Surrogate-model predictions

| Crystal | Functional | Remark | Result |
|---|---|---|---|
| YSi2 (103) (I41/amd) covered by YMg (100) (Pm-3m) | surrogate r2SCAN+rVV10 | - | separation work 2.59 J m-2 |
| I4/mcm Ta5Ge3(110) on P42/mnm MoO2(001) | surrogate r2SCAN+rVV10 | - | separation work 2.98 J m-2 |
| ZnGeAs2 (101) (I-42d) covered by Ac (110) (Fm-3m) | surrogate r2SCAN+rVV10 | this method failed a lab check: work of separation | separation work 2.06 J m-2 |
| CaI2 (0001) (P-3m1) covered by NdSF (001) (P4/nmm) | surrogate r2SCAN+rVV10 | - | separation work 0.19 J m-2 |
| BaGeF6 (11-20) (R-3m) covered by Rb2PbCl6 (111) (Fm-3m) | surrogate r2SCAN+rVV10 | - | separation work 0.32 J m-2 |
| WB (110) (α-MoB type) covered by Zr (0001) | surrogate r2SCAN+rVV10 | this method has passed no lab check, and failed one on pairs that react | ideal work of separation (W_sep) 4.6 J m-2 |
| P63/mmc Ti2GaC(0001) on P-1 Nb2Se9(010) | surrogate r2SCAN+rVV10 | this method failed a lab check: work of separation | separation work 3.76 J m-2 |
| I4/mcm Hf2Si(211) on Pnma PdSi(101) | surrogate r2SCAN+rVV10 | - | separation work 3.18 J m-2 |
| P63/mmc Mg(10-10) on I-42d MgSiAs2(100) | surrogate r2SCAN+rVV10 | this method failed a lab check: work of separation | separation work 1.44 J m-2 |
| F-43m VFeSb(110) on F-43m CuI(110) | surrogate r2SCAN+rVV10 | - | separation work 1.58 J m-2 |
| Sr(111) on C(0001) (graphite structure) | surrogate r2SCAN+rVV10 | this method failed its lab check | ideal work of separation (W_sep) 0.68 J m-2 |
| LaCrO3 (100) (Pnma) covered by NdPt2 (110) (Fd-3m) | surrogate r2SCAN+rVV10 | this method failed a lab check: work of separation | separation work 2.34 J m-2 |